Estimates, from a fitted model

# ML-estimated mean atomic volume [Å³/atom]; ML-estimated thermal conductivity κ [W/(m K)]
Nd2Mo4S2O9 is 13.93 4.02
Ta4O9Br8 is 22.0 2.36
ordered Al1.5Ga0.5V is 14.66 7.0
Cl0.1H2Mn2O5S0.9 is 11.02 1.89
Ce4S3O10F6 is 13.61 2.43
SrIn2Ge2 is 26.5 2.85
Y0.3As0.7Pd3 is 15.65 12.6
RbLi6SbO6 is 10.46 2.22
SrLiGaF6 is 13.20 2.59
CrDyMoO6 is 12.29 2.43
LuSi12Re4 is 14.02 11.8
AuAsO4 is 15.01 7.0
Sm2BiS4F is 21.6 1.15
Cu3Ag2Bi7Pb3O16 [P21/m, monoclinic] is 16.67 0.97
ZrNO is 11.50 8.5
Na2CuH4 [I4/mmm, tetragonal] is 12.43 2.80
Y9BiSb3CoO24 is 13.08 2.12
Ti2RuO2 is 11.50 6.4
CoFeF6 is 12.60 3.67
CuH6Ga3S3I is 17.98 1.50
Ba4Eu3.88Sm0.12Zn3PtO15 [P63mc] is 14.76 2.14
F2H6I2NO2Pb is 15.46 0.62
ReRhS3 is 16.73 6.5
AsH6 is 11.96 3.13